amorphous Hf94Pb6 oxide was studied in ML-r2SCAN+rVV10 (remark: a learned potential made the glass), where its density equals 9.44 g/cm³.
Within ML-DFT (r2SCAN), Ge(111) covered by ScPd is found to have an interface energy of 0.05 J/m².